{"formula": "Na2AlZnFe3F13(110) slab", "sg": "Pbam", "xc": "ML-r²SCAN+U", "E_surf [J/m2]": 0.60}
{"formula": "LaCrO3", "sg": "Pnma", "case": "(100) surface", "xc": "ML-r²SCAN+U", "E_surf [J/m2]": 1.56}
{"formula": "CrLaB3(111) slab", "sg": "Cmcm", "xc": "ML-r2SCAN", "E_surf [J/m2]": 1.59}
{"formula": "Tl3TaS4", "sg": "I-43m", "case": "(100) surface", "xc": "ML-r²SCAN+rVV10", "E_surf [J/m2]": 0.30}